Estimates, from a fitted model

# ML-estimated atomic volume Ω [Å^3]; ML-estimated Debye temperature θ_D [kelvins]; ML-estimated formation enthalpy per atom [eV per atom]; ML-estimated shear modulus [gigapascals]
Pr2Rh3B5 (No. 128): 13.2, 411, -0.66, 80
RbK2Li4B7O14: 11.5, 440, -2.60, 24.4
P4SO2: 20.0, 250, -0.81, 10.0
Hg3SnGaSSe: 25, 147, -0.31, 15.7
BiMo3S4: 19.3, 233, -0.67, 32.6
LiI0.2Cl0.8O2: 14.9, 266, -0.91, 11.8
In0.06Al0.94P: 21, 499, -0.76, 46.2
NbP2Pt2 (No. 139): 15.0, 270, -0.68, 57
LaS2Tl: 28, 195, -1.71, 21.0
La2AlCoNiC: 19.1, 280, -0.42, 37.4
Cs2Mg2C6S6N6O3: 24, 189, -0.51, 6.5
Sc0.2Al0.8F3: 12.4, 612, -3.96, 60
PbH9Na6N2Cl3O5: 13.6, 260, -1.21, 10.3
CrAsO3: 11.8, 445, -1.85, 54
Cr0.5Ru0.5Sb2: 22, 270, -0.16, 54
Ge0.63Ba0.37Bi2Se4: 28, 177, -0.52, 20.5
BaNa2Ge4: 27, 225, -0.35, 16.8
TlH7Al5Cl2: 16.4, 265, -0.29, 13.0
Cl5NiRb3: 30, 166, -1.80, 7.0
Yb3Tl: 33, 136, -0.34, 16.1
K4Ge5Sb8Se24 (No. 12): 29, 170, -0.46, 11.8
GaH7CAs2O8N: 10.3, 324, -1.14, 14.3
KBa2Si4O10F: 15.0, 432, -3.28, 36.5
Ba2CeIrO6: 15.0, 323, -2.70, 48.2
CsP3NiO9: 15.5, 358, -2.34, 25.2
LaCoGeH: 16.4, 333, -0.67, 47.0
Nb5Pt4P4: 14.9, 315, -0.85, 86
Nd6TlHg3N5Cl12: 23, 198, -1.69, 19.3
Cs3ZnBr4NO3: 30, 125, -1.43, 5.8
Rb2SCl6 (No. 225): 27, 178, -1.18, 8.2
Cs2K2As2H6O3F10: 15.1, 203, -2.05, 8.0
Te2Os0.9Fe0.1: 22, 296, -0.20, 77